Learned estimates of DFT results for real and hypothetical materials:

## cubic Ir(100)/tetragonal Ti₃Ge(110) stack
ML-r2SCAN+rVV10 results
contact potential: 1.87 eV

## orthorhombic CuTe(001)/monoclinic Co₂Al₉(001) stack
ML-r2SCAN+rVV10 results
contact potential: 0.34 eV

## TiSi₂(010) (Cmcm)/hexagonal MoN(101̄0) stack
ML-r2SCAN+rVV10 results
contact potential: -0.45 eV

## cubic LaS(100)/cubic NiAl(110) stack
ML-r2SCAN+rVV10 results
contact potential: -2.85 eV

## TaN(101̄0) (P6̄2m)/cubic VTc(100) stack, fit 3
ML-r2SCAN+rVV10 results
contact potential: 0.13 eV

## cubic VTc(110)/cubic CoAl(110) stack, fit 2
ML-r2SCAN+rVV10 results
contact potential: -0.20 eV

## orthorhombic SrSn(001)/tetragonal MoSi₂(001) stack
ML-r2SCAN+rVV10 results
contact potential: -1.24 eV

## cubic ErAs(100)/rhombohedral Bi₄Se₃(0001) stack
ML-r2SCAN+rVV10 results
contact potential: -0.45 eV